Estimates, from a fitted model

Columns: ML-estimated dielectric constant; ML-estimated enthalpy of formation from the elements [eV/atom]; ML-estimated coefficient of linear thermal expansion [10⁻⁶ K⁻¹]; ML-estimated fusion temperature [kelvins]
Pb2ZnSn2O7 is 45.0 -1.62 10 1423
H3CrPSn2Cl2Br3 is 8.9 -0.66 23 540
Bi0.99Y0.01SbO4 (C2/c, monoclinic) is 19.9 -1.55 8 1503
SbCaO3 is 16.9 -2.35 11 1642
Ca3LaP3O12 is 10.1 -3.30 9 1724
LiAs3H12N2O11 is 5.4 -1.05 26 514
Mg6Ni5PbO13 is 12.2 -2.10 11 1969
H6Na2O6Pb is 8.8 -1.23 22 700
NdN4HO12 is 5.5 -0.88 25 586
Pr12GeO20 is 22.2 -3.56 10 2217
Sr2Eu5NbO12 is 20.4 -3.36 10 2167
NdAgSO is 22.8 -2.14 13 1676
PbSn0.12Ti0.88O3 is 138 -2.43 6.4 1350
HoMgO3 is 16.2 -3.37 10 2145
Sr2CaSi2O7 is 9.5 -3.41 10 1929
BaZr0.998Ga0.002O3 is 46.8 -3.70 7.1 2932